Estimates for ideal, clean interfaces

[ML-estimated r2SCAN+rVV10] Immm CsS (010)/Fd3̄m Si (111) junction: work of separation = 0.87 J/m²
[ML-estimated r2SCAN+rVV10] Pm3̄m YbHg (110)/Fd3̄m La₂Zr₂O₇ (110) junction (remark: this method failed a lab check: work of separation): work of separation = 1.16 J/m²
[ML-estimated r2SCAN+rVV10] C2/c Nb₂O₅ (001)/R3̄m MgCN₂ (011̄2) junction: work of separation = 0.62 J/m²
[ML-estimated r2SCAN+rVV10] P63/mmc PdTe(0001) on F-43m GaSb(110) (remark: this method failed a lab check: work of separation): work of separation = 1.21 J/m²
[ML-estimated r2SCAN+rVV10] Pnma CaH₂ (001)/P6₃/mmc CaIn₂P₂ (0001) junction: work of separation = 1.06 J/m²
[ML-estimated r2SCAN+rVV10] Pm3̄m Ti₃AlC (100)/Fm3̄m YSe (100) junction: work of separation = 2.26 J/m²
[ML-estimated r2SCAN+rVV10] Amm2 KNbO₃ (100)/Pnnm Bi₂O₂S (110) junction: work of separation = 0.42 J/m²
[ML-estimated r2SCAN+rVV10] Cmcm CaAg(111) on I4/mcm Ta2Si(101): work of separation = 2.11 J/m²